Machine-learning estimates, not calculations

{"compound": "Pt (100) on TaGe2 (10-10)", "method": "estimated r²SCAN+rVV10", "work per unit area to separate the interface into two free surfaces [J m⁻²]": 4.36}
{"compound": "cubic NbN (100) on LaCu2 (10-10)", "method": "estimated r²SCAN+rVV10", "work per unit area to separate the interface into two free surfaces [J m⁻²]": 1.92}